Properties predicted by machine learning for real and hypothetical materials (not calculations):

When W15Mo16Bi intermetallic (F-43m) is calculated with ML-DFT (PBEsol), the bulk resistivity at room temperature is 19.4 micro-ohm cm.
When SrCN2(01-12) (R-3m) contacted by Cu6Sn5(100) (C2/c) is calculated with ML-r2SCAN+rVV10 with HSE06 band edges (remark: this method failed a lab check), the electron barrier height is 2.23 eV.
We ran ML-HSE06 with spin–orbit coupling on SiSn (Sn content 9.375%)/AlAsP (P content 6.25%), pseudomorphic on Ge(110) (remark: this method failed a lab check) and found that its VBO (Si0.90625Sn0.09375 − AlAs0.9375P0.0625) is 0.69 eV.
When Ni_i in ordered Hg0.25Cd0.75S (P-43m) is calculated with an ML model of the study of a defect (r2SCAN+rVV10, against HSE06's band edges) (remark: further charges may be stable), the formation energy of the defect with the Fermi level at mid-gap, under growth conditions that favour it is 1.32 eV.